* amorphous Ge35Si44Se21: ML-r²SCAN with HSE06's shift (remark: a learned potential made the glass; this method failed a lab check) estimated Tauc gap energy ET 1.0 eV
* amorphous 57.6ZrO2·17.6Ta2O5·24.7HfO2: ML-r²SCAN with HSE06's shift (remark: a learned potential made the glass; this method failed a lab check) estimated Tauc gap energy ET 4.9 eV
* amorphous Ni76Y24 oxide: ML-r²SCAN with HSE06's shift (remark: a learned potential made the glass; this method failed a lab check) estimated Tauc gap energy ET 4.0 eV
* a-Si0.78Ge0.22O1.556N0.296: ML-r²SCAN with HSE06's shift (remark: a learned potential made the glass; this method failed a lab check) estimated Tauc gap energy ET 5.0 eV
* amorphous 56.8TeO2·37.9SiO2·5.3La2O3: ML-r²SCAN with HSE06's shift (remark: a learned potential made the glass; this method failed a lab check) estimated Tauc gap energy ET 3.8 eV
* a-Si5Te95: ML-r²SCAN with HSE06's shift (remark: a learned potential made the glass; this method failed a lab check) estimated Tauc gap energy ET 0.5 eV
* a-Ge36As19Se45: ML-r²SCAN with HSE06's shift (remark: a learned potential made the glass; this method failed a lab check) estimated Tauc gap energy ET 1.0 eV
* amorphous 77SnO2·13WO3·10ZnO: ML-r²SCAN with HSE06's shift (remark: a learned potential made the glass; this method failed a lab check) estimated Tauc gap energy ET 3.0 eV
* amorphous 30.9Al2O3·52.9SiO2·16.2B2O3: ML-r²SCAN with HSE06's shift (remark: a learned potential made the glass; this method failed a lab check) estimated Tauc gap energy ET 6.6 eV
* a-In7Al4As51Se38: ML-r²SCAN with HSE06's shift (remark: a learned potential made the glass; this method failed a lab check) estimated Tauc gap energy ET 1.2 eV
* amorphous Al39Si25Nb20Hf16 oxide: ML-r²SCAN with HSE06's shift (remark: a learned potential made the glass; this method failed a lab check) estimated Tauc gap energy ET 4.6 eV
* amorphous 62TeO2·34ZrO2·4TiO2: ML-r²SCAN with HSE06's shift (remark: a learned potential made the glass; this method failed a lab check) estimated Tauc gap energy ET 3.8 eV